Predictions of a model fitted to DFT for possibly hypothetical materials

VPd2/4H-SiC(000-1) interface by ML-r²SCAN with HSE06 band edges (remark: this method failed a lab check) -> Schottky barrier height for electrons 1.17 eV
YRh5/AlSb(001) interface by ML-r²SCAN with HSE06 band edges (remark: this method failed a lab check) -> Schottky barrier height for electrons 0.90 eV
Er5Si3/Si(001) interface, with Mg segregated at the interface by ML-r²SCAN with HSE06 band edges (remark: this method failed a lab check; 4f levels left out) -> Schottky barrier height for electrons 0.20 eV
ErPt2/AlN(10-10) interface by ML-r²SCAN with HSE06 band edges (remark: this method failed a lab check; 4f levels left out) -> Schottky barrier height for electrons 3.08 eV
LaGe/InAlAs2(110) interface by ML-r²SCAN with HSE06 band edges (remark: this method failed a lab check) -> Schottky barrier height for electrons 0.35 eV
TiIr3/InAs(110) interface by ML-r²SCAN with HSE06 band edges (remark: this method failed a lab check) -> Schottky barrier height for electrons -0.41 eV
Nb2AlC on H-terminated diamond(110) by ML-r²SCAN with HSE06 band edges (remark: this method failed a lab check) -> Schottky barrier height for electrons 4.91 eV
PdSn3/GaP(001) interface by ML-r²SCAN with HSE06 band edges (remark: this method failed a lab check) -> Schottky barrier height for electrons 1.28 eV
VB2 on AlGaN2(0001) by ML-r²SCAN with HSE06 band edges (remark: this method failed a lab check) -> Schottky barrier height for electrons 2.26 eV
Hf5Si3/GaN(000-1) interface by ML-r²SCAN with HSE06 band edges (remark: this method failed a lab check) -> Schottky barrier height for electrons 0.70 eV
Ta2B/GaAs(001) interface by ML-r²SCAN with HSE06 band edges (remark: this method failed a lab check) -> Schottky barrier height for electrons 0.57 eV
ScSn2 on 4H-SiC(0001) by ML-r²SCAN with HSE06 band edges (remark: this method failed a lab check) -> Schottky barrier height for electrons 1.26 eV